* Li(110)/KMgF3(110) stack: ML-r²SCAN+rVV10 (remark: this method failed a lab check) work of separation 0.65 J m-2